At the ML-r²SCAN level, Ag5Mg5Y2Sr3 in P21/c, monoclinic shows a predicted band gap of 0.00 eV.

According to ML-PBE0, C substituting for B in boron nitride in P63/mmc, hexagonal (remark: further charges may be stable) has an acceptor ionization energy (0/-) of 5.69 eV.

At the ML-r²SCAN level, Pt2La5N2 in Ima2, orthorhombic shows a ρ(300 K) of 174 μΩ·cm.

At the ML-r²SCAN with HSE06's shift level, amorphous Ti–Ta–O (28 at.% Ti, 4.6 at.% Ta and 67.4 at.% O) (remark: a learned potential made the glass; this method failed a lab check) shows a predicted optical gap E_opt from Tauc extrapolation of 4.05 eV.

According to ML-r²SCAN+rVV10 with HSE06 band edges, the RhTe2–monolayer MoSSe (Se side down) interface (remark: this method failed a lab check) has a Schottky barrier height for electrons of 1.19 eV.

At the ML-r²SCAN+rVV10 level, a neutral Li monovacancy in Ta2Li3Cs6SbTe12 in C2/c, monoclinic (Li-rich conditions) shows an E_form of 2.63 eV.

According to ML-r²SCAN, K3SeF in Pm-3m, cubic has a clamped-ion permittivity ε∞ computed with the r2SCAN functional of 2.99.

At the ML-r²SCAN level, tin in P63/mmc, hexagonal (remark: without LO-TO splitting) shows a top zone-centre optical mode of 153 cm⁻¹.